Output of a DFT surrogate for possibly hypothetical materials.

compound  symmetry  case  theory  remark  transition level above valence band (0/-1) [eV]
GePSe  P21/c  Ge vacancy  ML-r²SCAN with HSE06 band edges  further charges may be stable  0.86
MgSeO4  Cmcm  F on O's site  ML-r²SCAN with HSE06 band edges  further charges may be stable  2.83
orthorhombic STe<sub>2</sub>  Pnnm  point defect Sb<sub>Te</sub>  ML-hybrid DFT (HSE06)  further charges may be stable  0.13
SnBeAg₂Se₄  I-4, #82  Ag on the Be site  ML-hybrid DFT (HSE06)  further charges may be stable  0.35
tetragonal Be<sub>2</sub>SnS<sub>4</sub>  I-4  point defect Cr<sub>Sn</sub>  ML-r²SCAN+rVV10 with HSE06 band edges  further charges may be stable  1.60
triclinic PtSn<sub>3</sub>P<sub>2</sub>  P1  point defect V<sub>Sn</sub>  ML-hybrid DFT (HSE06)  further charges may be stable  0.13
monoclinic CaV<sub>2</sub>O<sub>6</sub>  C2/m  point defect N<sub>O</sub>  ML-r²SCAN with HSE06 band edges  further charges may be stable  2.32
monoclinic SrSiN<sub>2</sub>  P2<sub>1</sub>/c  point defect Li<sub>Sr</sub>  ML-hybrid DFT (HSE06)  further charges may be stable  0.22
orthorhombic NaLiCdTe<sub>2</sub>  Cmc2<sub>1</sub>  point defect Te<sub>Li</sub>  ML-hybrid DFT (HSE06)  further charges may be stable  1.22
AgZn2InTe4  I-42m  Zr on Te's site  ML-hybrid DFT (HSE06)  further charges may be stable  0.95
hexagonal Mo<sub>4</sub>Os<sub>4</sub>Se<sub>8</sub>S<sub>7</sub>O  P-62c  point defect V<sub>Se</sub>  ML-hybrid DFT (HSE06)  further charges may be stable  0.96
minrecordite (CaZn(CO<sub>3</sub>)<sub>2</sub>)  -  point defect N<sub>O</sub>  ML-r²SCAN with HSE06 band edges  further charges may be stable  2.87
orthorhombic Cu<sub>3</sub>P<sub>4</sub>S<sub>3</sub>Br<sub>3</sub>  Pnma  point defect Se<sub>Br</sub>  ML-hybrid DFT (HSE06)  further charges may be stable  1.24
monoclinic ZnAs<sub>2</sub>  P2<sub>1</sub>/c  point defect N<sub>As</sub>  ML-hybrid DFT (HSE06)  further charges may be stable  0.80
rhombohedral C3 N4 Sm1  R32, #155  Al dopant on a N site (Al(N))  ML-hybrid DFT (HSE06)  further charges may be stable; 4f levels left out  2.44
Mg2GeSe4  Pnma  Se on Ge's site  ML-hybrid DFT (HSE06)  further charges may be stable  1.78
tetragonal CuInV<sub>4</sub>S<sub>8</sub>  I-4m2  point defect S<sub>V</sub>  ML-hybrid DFT (HSE06)  further charges may be stable  0.93
rhombohedral Gd<sub>6</sub>WO<sub>12</sub>  R-3  point defect V<sub>O</sub>  ML-hybrid DFT (HSE06)  further charges may be stable  4.12
orthorhombic BaSr<sub>2</sub>(CO<sub>3</sub>)<sub>2</sub>F<sub>2</sub>  Cmcm  point defect V<sub>F</sub>  ML-hybrid DFT (HSE06)  further charges may be stable  6.54
monoclinic Ho<sub>2</sub>TaVO<sub>8</sub>  P2<sub>1</sub>  point defect C<sub>O</sub>  ML-hybrid DFT (HSE06)  further charges may be stable; 4f levels left out  3.07
Rb3PtH5  P4/mbm  interstitial H  ML-r²SCAN with HSE06 band edges  further charges may be stable  2.64
cubic Bi<sub>12</sub>SiO<sub>20</sub>  I23  point defect Mg<sub>Si</sub>  ML-r²SCAN with HSE06 band edges  further charges may be stable  0.50
monoclinic Ag<sub>2</sub>Mg<sub>3</sub>F<sub>8</sub>  C2/m  point defect B<sub>F</sub>  ML-r²SCAN with HSE06 band edges  further charges may be stable  2.99
KLi4TaO5  P-1  interstitial O  ML-r²SCAN with HSE06 band edges  further charges may be stable  2.69